# A fitted model's guesses for known or invented materials

When MnPO4·H2O (C2/c) is calculated with ML-r2SCAN+U and HSE06, the static dielectric constant is 7.2.